Within ML-r2SCAN meta-GGA, Au4 Ba1 Mg1 Sn2 [R-3m] is found to have an elastic stiffness C13 of 42 GPa.